Calculated results with some random noise added

formula, symmetry, case, functional, remark, result
monoclinic HfO2, P21/c, Al on Hf's site next to Ti on Hf's site, approximate HSE06, -, "association energy (Al_Hf⁻ + Ti_Hf⁰ ⇌ (Al_Hf-Ti_Hf)⁻, energy released on pairing) 0.05 eV"
BAs, F-43m, "Sn migration by the interstitial mechanism, zinc-blende, charge +2", approximate r2SCAN, "r2SCAN's barrier changed by +1.13 eV from the smaller supercell to the larger, so it may not be converged in the cell's size; In r2SCAN the search met a form with two or more host atoms on other elements' sites, 2.9 eV under the path's top", E_mig for 3D diffusion 3.33 eV
zinc-blende GaAs, -, copper on the gallium site paired with boron on the gallium site (CuGa–BGa), approximate HSE06, -, (-/2-) CTL above the VBM 0.61 eV
WS₂, "P6₃/mmc, No. 194", "Cuᵢ diffusion, bulk 2H, q = +1", approximate HSE06, -, migration energy for two-dimensional diffusion in the (0 0 1) plane 0.83 eV
alpha-Al2O3, R-3c, Cl on O's site next to Mg on Al's site, approximate HSE06, -, "association energy (E_F at midgap, energy released on pairing) 0.83 eV"
β-Si3N4, P63/m, Si on N's site next to Si on N's site, approximate HSE06, -, "association energy (Si_N⁻ + Si_N⁺ ⇌ (Si_N-Si_N)⁰, energy released on pairing) 3.77 eV"
SnO2, P42/mnm, "He migration by the interstitial mechanism, rutile, charge 0", approximate HSE06, -, migration energy barrier along the [0 0 1] direction 0.27 eV
bixbyite In2O3, Ia-3, Si on In's site next to interstitial O, approximate HSE06, -, "association energy (Si_In⁺ + Oᵢ⁺ ⇌ (Si_In-Oᵢ)²⁺, energy released on pairing) 0.19 eV"
BeO, P63mc, "Cl migration by the vacancy mechanism, wurtzite, on O's site, paired with a vacancy of O, charge +3", approximate HSE06, "The guest and the vacancy have formal charges of one sign, so they may repel, and be kept together only by the definition", migration energy for two-dimensional diffusion in the (0 0 1) plane 2.17 eV
HfZrO4, Pc, "W on Hf's site, an ordered alloy", approximate HSE06, some electrons of W_Hf(-3) may be the host's own, (-/3-) CTL below the CBM 0.97 eV
diamond cubic Si, -, bismuth-vacancy complex (VSi–BiSi), approximate HSE06, -, "association energy (Bi_Si⁺ + v_Si⁻ ⇌ (Bi_Si-v_Si)⁰, energy released on pairing) 2.15 eV"
SiC, "P6₃mc, No. 186", "Taᵢ diffusion, 4H, q = 0, unpaired electrons: 1", approximate HSE06, -, migration energy for two-dimensional diffusion in the (0 0 1) plane 2.15 eV
2H-AlN, -, scandium on the aluminum site paired with oxygen on the nitrogen site (ScAl–ON), approximate HSE06, -, "association energy (neutral pair from neutral constituents, energy released on pairing) 0.87 eV"
ZB InP, -, selenium on the phosphorus site paired with phosphorus on the indium site (SeP–PIn), approximate HSE06, -, "association energy (P_In⁺ + Se_P⁺ ⇌ (P_In-Se_P)²⁺, energy released on pairing) -0.15 eV"
2H-WSe₂, -, missing selenium atom paired with molybdenum on the tungsten site (VSe–MoW), approximate HSE06, -, "association energy (E_F at midgap, energy released on pairing) 0.26 eV"
α-quartz SiO2, P3221, Zr on Si's site next to interstitial H, approximate HSE06, -, "association energy (neutral pair from neutral constituents, energy released on pairing) 0.56 eV"
C, "Fd3̄m, No. 227", "diffusion of carbon-site bismuth via carbon vacancies, diamond-cubic, q = -1", approximate HSE06, "r2SCAN's barrier changed by -0.99 eV from the smaller supercell to the larger, so it may not be converged in the cell's size", E_mig for 3D diffusion 10.85 eV
zinc-blende SiGe, F-43m, "interstitial F, an ordered alloy", approximate HSE06, F_i(+1) can rearrange into a lower defect; F_i can rearrange into a lower defect, (+/-) CTL above the VBM 0.43 eV
GeO₂, "P4₂/mnm, No. 136", "Hfᵢ diffusion, rutile, q = +4", approximate HSE06, "In r2SCAN a form with the displaced host atom further from the guest, or the host further rearranged, lies up to 0.7 eV below the lowest compact form", migration energy barrier along the [0 0 1] direction 1.87 eV
MoS₂, "P6₃/mmc, No. 194", "Bᵢ diffusion, bulk 2H, q = -1", approximate r2SCAN, -, migration energy for two-dimensional diffusion in the (0 0 1) plane 0.83 eV
anatase (TiO₂), -, missing titanium atom paired with niobium on the titanium site (VTi–NbTi), approximate HSE06, the host may rearrange around Nb_Ti–v_Ti(+1); the host may rearrange around v_Ti(0), "association energy (Nb_Ti⁺ + v_Ti⁰ ⇌ (Nb_Ti-v_Ti)⁺, energy released on pairing) 0.37 eV"
cubic Sc₂O₃, -, interstitial hydrogen atom paired with an interstitial hydrogen atom (Hᵢ–Hᵢ), approximate HSE06, -, (0/2-) CTL above the VBM 4.01 eV
AlLaO₃, "R3̄c, No. 167", "Kᵢ diffusion, rhombohedral, q = +1", approximate HSE06, -, E_mig for 3D diffusion 2.03 eV
Ni, Fm-3m, "Mo migration by the vacancy mechanism, fcc, on Ni's site, paired with a vacancy of Ni", approximate r2SCAN, -, E_mig for 3D diffusion 0.9 eV